Machine-learning estimates, not calculations

| formula | functional | remark | work of separation [J/m²] |
|---|---|---|---|
| Ga<sub>2</sub>Te<sub>5</sub> (100) [I4/m] covered by CaSb<sub>2</sub>O<sub>6</sub> (10-11) [P-31m] | surrogate r2SCAN+rVV10 | - | 0.38 |
| SrS<sub>2</sub> (001) [I4/mcm] covered by ErMg (100) [Pm-3m] | surrogate r2SCAN+rVV10 | this method failed a lab check: work of separation | 3.12 |
| Fd-3m Ge(111) on Cmcm BaZnOS(110) | surrogate r2SCAN+rVV10 | - | 1.46 |
| BaMgF<sub>4</sub> (010) [Cmc2<sub>1</sub>] covered by TaSe<sub>3</sub> (001) [P2<sub>1</sub>/m] | surrogate r2SCAN+rVV10 | this method failed a lab check: work of separation | 0.23 |
| CuAu (101)/bismite-type Bi<sub>2</sub>O<sub>3</sub> (010) stack | surrogate r2SCAN+rVV10 | this method failed a lab check: a work of adhesion's change between two substrates | 0.71 |
| Pm-3m HoRh(110) on Pm-3m TmAu(111) | surrogate r2SCAN+rVV10 | - | 2.46 |
| Pb(111) on LiNbO3(11−20) (lithium niobate structure) | surrogate r2SCAN+rVV10 | this method failed a lab check: a work of adhesion's change between two substrates | 0.36 |
| Pm-3m FeRh(111) on R-3m Y2C(0001) | surrogate r2SCAN+rVV10 | - | 3.16 |
| Ir (001)/rock salt-type KCl (001) stack | surrogate r2SCAN+rVV10 | this method failed a lab check: a work of adhesion's change between two substrates | 0.51 |
| Pm-3m NdHg(110) on C2/m SrBi2O4(100) | surrogate r2SCAN+rVV10 | this method failed a lab check: work of separation | 1.02 |
| NaCl (110) [Fm-3m] covered by LiPd (0001) [P-6m2] | surrogate r2SCAN+rVV10 | this method failed a lab check: work of separation | 0.56 |
| Ti<sub>2</sub>GaN (0001) [P6<sub>3</sub>/mmc] covered by Ru<sub>4</sub>Si<sub>3</sub> (001) [Pnma] | surrogate r2SCAN+rVV10 | - | 5.12 |
| Y (0001)/CuAl2-type Ni<sub>2</sub>B (112) stack | surrogate r2SCAN+rVV10 | this method has passed no lab check, and failed one on pairs that react | 4.05 |
| As (0001) [R-3m] covered by W (110) [Im-3m] | surrogate r2SCAN+rVV10 | - | 2.28 |
| Ti<sub>2</sub>AlC (0001) [P6<sub>3</sub>/mmc] covered by Hf<sub>2</sub>Si (101) [I4/mcm] | surrogate r2SCAN+rVV10 | - | 3.83 |
| Ir (110) [Fm-3m] covered by LaSn<sub>3</sub> (100) [Pm-3m] | surrogate r2SCAN+rVV10 | - | 3.91 |